# Output of a DFT surrogate for possibly hypothetical materials

With ML-r²SCAN, we obtain for TiNb3Bi3C2O16 (space group P2_1/m) an infrared intensity sum of 38546 km/mol.

Calculations on Sn2Mn2CrO9 (space group P-1) with ML-r2SCAN+U and HSE06 yield an infrared intensity sum of 13859 km/mol.

With ML-r2SCAN+U and HSE06, we obtain for CdSrFe4O8 (space group Fmm2) an infrared intensity sum of 9473 km/mol.

With ML-r2SCAN+rVV10 and r2SCAN, we obtain for Li2Sr2Sn2Te5 (space group P-3m1) an infrared intensity sum of 4186 km/mol.

With ML-r²SCAN, we obtain for La6Cr2O15 (space group Ccc2) an infrared intensity sum of 18616 km/mol.

With ML-r²SCAN, we obtain for Ni2O(SeO4) (space group C2/m) an infrared intensity sum of 3639 km/mol.

With ML-r²SCAN, we obtain for Tl2Re3S6 (space group C2/c) an infrared intensity sum of 1211 km/mol.

Calculations on SrGdCoMnO6 (space group P1) with ML-r2SCAN+U and HSE06 yield an infrared intensity sum of 10232 km/mol.

Calculations on NaBe4P3 (space group R-3m) with ML-r²SCAN yield an infrared intensity sum of 4696 km/mol.

Calculations on Be4Te3Se (space group Pmm2) with ML-r2SCAN+rVV10 and r2SCAN yield an infrared intensity sum of 2947 km/mol.

With ML-r²SCAN, we obtain for MgZn2Cl6 (space group P42/mnm) an infrared intensity sum of 1938 km/mol.

Calculations on HgCdTe2 (space group C2/m) with ML-r²SCAN yield an infrared intensity sum of 470 km/mol.

With ML-r²SCAN, we obtain for Ag6AsS5I (space group Cc) an infrared intensity sum of 1911 km/mol.

With ML-r²SCAN, we obtain for Mg2ZnCd2O5 (space group P2) an infrared intensity sum of 5210 km/mol.

With ML-r²SCAN, we obtain for CsLiTiS3 (space group Cmcm) an infrared intensity sum of 3361 km/mol.

Calculations on MnRh2F8 (space group C2/m) with ML-r2SCAN+U and HSE06 yield an infrared intensity sum of 3278 km/mol.

Calculations on tetragonal Sr2CaWO6 with ML-r²SCAN yield an infrared intensity sum of 10182 km/mol.

With ML-r2SCAN+rVV10 and r2SCAN, we obtain for LiTlHPO3 (space group C2) an infrared intensity sum of 4159 km/mol.

Calculations on T-gadolinium tantalate with ML-r²SCAN yield an infrared intensity sum of 5952 km/mol.

With ML-r2SCAN+U and PBEsol+U, we obtain for Y5Mo4O16 (space group P1) an infrared intensity sum of 26517 km/mol.

With ML-r²SCAN, we obtain for Ba3Tm2O5Cl2 (space group I4/mmm) an infrared intensity sum of 7447 km/mol.

With ML-r2SCAN+U, we obtain for CoAl3S6 (space group R3) an infrared intensity sum of 5448 km/mol.

Calculations on K2Rb4Ti2Te4Se3 (space group P2_12_12_1) with ML-r2SCAN+rVV10 and r2SCAN yield an infrared intensity sum of 1810 km/mol.

Calculations on BeSnF4 (space group Pnma) with ML-r2SCAN and HSE06 yield an infrared intensity sum of 2783 km/mol.

Calculations on BaTa2O3(PO4)2 (space group C2/c) with ML-r²SCAN yield an infrared intensity sum of 21087 km/mol.

Calculations on CuSnO(GeO4) (space group P6_3/mcm) with ML-r²SCAN yield an infrared intensity sum of 4697 km/mol.

With ML-PBEsol+U, we obtain for CuCoP2O7 (space group P1) an infrared intensity sum of 9024 km/mol.

With ML-r2SCAN+U and HSE06, we obtain for NiLu2TiO6 (space group R3) an infrared intensity sum of 9932 km/mol.

With ML-r²SCAN, we obtain for Ca2BiPO6 (space group R3) an infrared intensity sum of 9018 km/mol.

Calculations on TbP5O14 (space group P2_1/c) with ML-r2SCAN+rVV10 and r2SCAN yield an infrared intensity sum of 15444 km/mol.

With ML-r2SCAN+rVV10 and r2SCAN, we obtain for AgInTeS (space group I2_12_12_1) an infrared intensity sum of 811 km/mol.

With ML-r2SCAN and HSE06, we obtain for SrLa2TeO7 (space group P2_1/c) an infrared intensity sum of 8317 km/mol.